To the reader: each result here is what a machine-learned model estimates the named functional would give, not a calculation or measurement. Some random noise has been added.

If ML-HSE06 is used for Br substituting for Se and an interstitial Pd atom side by side in ZnSe (F-43m) (remark: all defects neutral), the resulting pair binding energy is 0.9 eV.
This section concerns the nearest-neighbour pair of Ga substituting for Si and Pt occupying one Ge site in SiGe, ordered as zinc blende (the real alloy is random), whose complex binding energy (sum of the two neutral formation energies minus that of the neutral pair) in ML-HSE06 is about 0.4 eV.
The binding energy (separated minus paired, all defects neutral) for a defect pair in wurtzite BeO with the Ag-on-Be substitution next to the P-on-O substitution, according to ML-HSE06, is 2.67 eV.
With exchange and correlation described by ML-r2SCAN+rVV10, the relaxed separation work for the Sb(0001)/Sr2TiO4(001) (K2NiF4 structure) interface with 5.8 atoms/nm² of F (remark: this method failed a lab check: a work of adhesion's change between two substrates) is about 0.55 J/m2.
The bulk-to-interface transfer energy (dopant energy at the best interface site minus that in the semiconductor) for a substitutional As atom at the plane of contact between amorphous Y2Zr2O7 and Si3Ge(001) (remark: an idealized interface; a learned potential made the glass), according to ML-r2SCAN, is -0.62 eV.
For the nearest-neighbour pair of a single Se atom replacing O and a single Cl atom replacing O in α-Al2O3, the neutral-pair binding energy (positive when the pair is more stable than its separate neutral parts) expected from ML-HSE06 is 0.1 eV.
This section concerns the Al interstitial and an extra B atom between lattice sites in adjacent positions in the zinc-blende CdTe lattice, whose complex binding energy (sum of the two neutral formation energies minus that of the neutral pair) in ML-HSE06 is about 2.3 eV.
For an extra Mo atom between lattice sites at the junction of ScRh3 (relaxed from COD 2310176) and Si(001) (remark: an idealized interface), we find the ML-r2SCAN minimum segregation energy (interface minus semiconductor interior, at the most favourable site) to be -2.8 eV.
The ML-HSE06 neutral complex binding energy for substitutional Na on the Si site and one Zn atom in place of a host Ge atom on neighbouring sites in SiGe, ordered as zinc blende (the real alloy is random) is 1.9 eV.
The entry for Tl(0001) on Fe2P-type Pd2Si(0001) with C at 4.8 atoms per nm² where the two meet (remark: this method has passed no lab check, and failed one on pairs that react) records the ML-r2SCAN+rVV10 impurity-modified work of separation as about 1.42 J/m2.
ML-r2SCAN | Ni(001) on X2 oxyorthosilicate-type Y2SiO5(-111) with 1.2e15 atoms/cm² of C between them (remark: not checked against measurements) | relaxed separation work (lower of the values for leaving the impurity on the film or on the substrate) | 0.7 J/m²
We consider the nearest-neighbour pair of Sb occupying one O site and interstitial W in α-Al2O3, for which the ML-HSE06 neutral complex binding energy is 4.7 eV.
For an interface between Mo3Si and Ge(001) containing a substitutional S atom (remark: an idealized interface), the segregation energy (final minus initial energy as the dopant leaves the semiconductor interior for the best interface site) expected from ML-r2SCAN is -2.5 eV.
For reference, the ML-HSE06 defect-pair binding energy for Y occupying one B site with interstitial Ag as its nearest neighbour in BAs (F-43m) (remark: all defects neutral) is about 2.3 eV.
[ML-HSE06] The association energy (energy released on pairing, with all species neutral) for Bi substituting for C next to the Sc-on-Si substitution in SiC (F-43m) is about 2.40 eV.
Entry for the N_i defect in the interfacial region of Nb3Pt/Si(001) (remark: an idealized interface): ML-r2SCAN bulk-to-interface segregation energy = -1.7 eV.
